At the ML-r2SCAN shifted to the HSE06 gap level, NaInSn2P4 in I-4, no. 82 shows an energy at which direct absorption first reaches 10 per micrometre of 2.46 eV.
At the ML-r2SCAN+rVV10 shifted to the HSE06 gap level, B10H10N4O2S2 in P-1, no. 2 shows an energy at which direct absorption first reaches 10 per micrometre of 4.92 eV.
According to ML-r2SCAN+U shifted to the HSE06 gap, Fr2Co3F8 in C2/m has an energy at which direct absorption first reaches 10 per micrometre of 7.24 eV.
At the ML-r2SCAN+rVV10 shifted to the HSE06 gap level, Rb2BeAsF in P21/m, no. 11 shows an energy at which direct absorption first reaches 10 per micrometre of 3.15 eV.
At the ML-r2SCAN+U shifted to the HSE06 gap level, LaCrBiO6 in P-31c, no. 163 shows an energy at which direct absorption first reaches 10 per micrometre of 2.35 eV.
At the ML-r2SCAN+U+rVV10 shifted to the HSE06 gap level, Co(PF6)2 in P-1, no. 2 shows an energy at which direct absorption first reaches 10 per micrometre of 8.57 eV.
According to ML-r2SCAN+rVV10 shifted to the HSE06 gap, RbLiTmGaO4 in R-3m, no. 166 has an energy at which direct absorption first reaches 10 per micrometre of 6.14 eV.
According to ML-r2SCAN shifted to the HSE06 gap, β-HfNI has an energy at which direct absorption first reaches 10 per micrometre of 3.85 eV.
At the ML-r2SCAN+rVV10 shifted to the HSE06 gap level, FrGaS2 in C2/c, no. 15 shows an energy at which direct absorption first reaches 10 per micrometre of 4.84 eV.
According to ML-r2SCAN+rVV10 shifted to the HSE06 gap, Rb3Ca2Cl7 in I4/mmm, no. 139 has an energy at which direct absorption first reaches 10 per micrometre of 7.28 eV.
At the ML-r2SCAN+rVV10 shifted to the HSE06 gap level, Cs3Rb3Bi2Cl6F6 in P-1, no. 2 shows an energy at which direct absorption first reaches 10 per micrometre of 5.37 eV.
According to ML-r2SCAN+U shifted to the HSE06 gap, Ba4MgCoSi4O14 in P-4, no. 81 has an energy at which direct absorption first reaches 10 per micrometre of 6.88 eV.
According to ML-r2SCAN+U shifted to the HSE06 gap, Ba2MnAl6O12 in R-3, no. 148 has an energy at which direct absorption first reaches 10 per micrometre of 6.97 eV.
At the ML-r2SCAN+rVV10 shifted to the HSE06 gap level, Ga2FeGeAsSe5 in P1 shows an energy at which direct absorption first reaches 10 per micrometre of 2.16 eV.
According to ML-r2SCAN shifted to the HSE06 gap, Hg2Y2Ge4O13 in C2/c has an energy at which direct absorption first reaches 10 per micrometre of 5.05 eV.
According to ML-r2SCAN+rVV10 shifted to the HSE06 gap, C14H11NO4S in P-1, no. 2 has an energy at which direct absorption first reaches 10 per micrometre of 3.92 eV.
According to ML-r2SCAN+U shifted to the HSE06 gap, Al2Ga3Fe5B10O30 in I-42m, no. 121 has an energy at which direct absorption first reaches 10 per micrometre of 4.25 eV.
At the ML-r2SCAN shifted to the HSE06 gap level, Sn(SO3)2 in Pa-3, no. 205 shows an energy at which direct absorption first reaches 10 per micrometre of 5.80 eV.
At the ML-r2SCAN shifted to the HSE06 gap level, Ra2UO5(OH) in Cm, no. 8 shows an energy at which direct absorption first reaches 10 per micrometre of 4.97 eV.
At the ML-r2SCAN+U shifted to the HSE06 gap level, Ba3CdSb2O9 in P63/mmc shows an energy at which direct absorption first reaches 10 per micrometre of 5.38 eV.
According to ML-r2SCAN+rVV10 shifted to the HSE06 gap, Sb(BO3)(TeO3) in P-1, no. 2 has an energy at which direct absorption first reaches 10 per micrometre of 5.05 eV.
According to ML-r2SCAN shifted to the HSE06 gap, Na2Ta4O11 in R-3c, no. 167 has an energy at which direct absorption first reaches 10 per micrometre of 5.36 eV.
At the ML-r2SCAN+rVV10 shifted to the HSE06 gap level, Ga2HfSe3 in P21/m, no. 11 shows an energy at which direct absorption first reaches 10 per micrometre of 1.75 eV.
According to ML-r2SCAN+U shifted to the HSE06 gap, CoGeOsO6 in P-31c, no. 163 has an energy at which direct absorption first reaches 10 per micrometre of 2.21 eV.
At the ML-r2SCAN+rVV10 shifted to the HSE06 gap level, Ag2MgGeSe4 in I-42m, no. 121 shows an energy at which direct absorption first reaches 10 per micrometre of 2.32 eV.
According to ML-r2SCAN shifted to the HSE06 gap, Rb2NiC2 in P-3m1 has an energy at which direct absorption first reaches 10 per micrometre of 2.22 eV.
According to ML-r2SCAN shifted to the HSE06 gap, Rb2NbRh2S6 in C2/m, no. 12 has an energy at which direct absorption first reaches 10 per micrometre of 1.69 eV.
At the ML-r2SCAN shifted to the HSE06 gap level, GdTiO3Cl in C2/m shows an energy at which direct absorption first reaches 10 per micrometre of 5.29 eV.
At the ML-r2SCAN shifted to the HSE06 gap level, Am2O2(CO3) in Cmcm, no. 63 shows an energy at which direct absorption first reaches 10 per micrometre of 2.84 eV.
At the ML-r2SCAN+rVV10 shifted to the HSE06 gap level, RbPb2PuBr8 in P2/m, no. 10 shows an energy at which direct absorption first reaches 10 per micrometre of 5.37 eV.
At the ML-r2SCAN+rVV10 shifted to the HSE06 gap level, C14H14AgCl5O3 in P2/c, no. 13 shows an energy at which direct absorption first reaches 10 per micrometre of 4.42 eV.
According to ML-r2SCAN shifted to the HSE06 gap, Ac2AsH3 in C2/m has an energy at which direct absorption first reaches 10 per micrometre of 2.27 eV.